Estimated by a model fitted to DFT

1. SnO (P4/nmm), Cu on interstitial sites with charge +2, tetragonal: surrogate r2SCAN energy barrier for diffusion (excluding formation) 0.62 eV